{"formula": "glassy NbBSe (atomic ratio Nb:B:Se = 25:33:42)", "xc": "ML-r²SCAN", "remark": "a learned potential made the glass", "per-atom formation energy [eV per atom]": -0.47}
{"formula": "PbBr4", "sg": "Fdd2", "xc": "ML-r²SCAN", "heat of formation [eV per atom]": -0.52}
{"formula": "Im-3m Ta(111) on Pcca BiGaO3(001)", "xc": "ML-r2SCAN+rVV10 with HSE06 band edges", "remark": "this method failed a lab check", "barrier height ΦBn [eV]": 0.60}
{"formula": "Ge(100) on top of GeS(100)", "xc": "ML-r2SCAN+rVV10 with HSE06 band edges", "valence band offset of Ge with respect to GeS [eV]": 0.90}